Machine-learning estimates, not calculations

With estimated DFT-HSE06, we obtain for C on Si's site next to interstitial Cr in zinc-blende SiGe (F-43m) (an ordered alloy) a pairing energy (Fermi energy at mid-gap, > 0 is attractive) of 0.26 eV. With surrogate DFT-r2SCAN, we obtain for vacancy-assisted diffusion of substitutional phosphorus on oxygen sites in SiO2 (#154) (α-quartz, singly negative) a migration barrier of 4.72 eV. Calculations on the niobium–chlorine complex (Nb_Ti–Cl_O) in rutile TiO2 (#136) with estimated DFT-HSE06 yield a pairing energy (Cl_O (q = +1) + Nb_Ti (q = 0) ⇌ (Cl_O-Nb_Ti) (q = +1), > 0 is attractive) of -0.07 eV. Calculations on the nickel–vacancy complex (Ni_i–V_Si) in 4H-SiC (#186) with ML-estimated DFT-HSE06 (remark: shallow levels aren't counted) yield a transition level ε(-3/-2) measured from the VBM of 3.09 eV.